Predictions of a model fitted to DFT for possibly hypothetical materials (not calculations):

Mg16YNi7Ir8O48 in P-1 / ML-r2SCAN+U / DOS at E_F: 0.10 per eV per atom
KRbNaAgSe2 in C2/m / ML-r2SCAN+rVV10 / mean sound speed: 1.9 km/s
FeNiCu4Al2 in P4/mmm / ML-DFT-r2SCAN / cohesive energy (E_coh): 4.2 eV/atom
Cu₂V₄NbGeAs₂ in P2₁/c / ML-DFT-r2SCAN / Re ε_r at 633 nm wavelength: 3